# Learned estimates of DFT results

With ML-DFT-r2SCAN, we obtain for Co2 N1 P2 Sr4 V3 in Pmmm a volumetric mass density of 4.58 g/cm^3.

Calculations on Br6 Ca1 Co1 Mg1 in P-31c with ML-r2SCAN+U yield a highest LO phonon frequency at Γ of 277 cm-1.

Calculations on CdCl2(0001) [R-3m] covered by NdCd(100) [Pm-3m] with ML-r2SCAN+rVV10 with HSE06 band edges (remark: this method failed a lab check; 4f levels left out) yield a p-type SBH of 4.56 eV.

Calculations on BaMg4Sb5As4Ru2 in P1 with ML-DFT-r2SCAN yield an energy of cohesion of 3.34 eV/atom.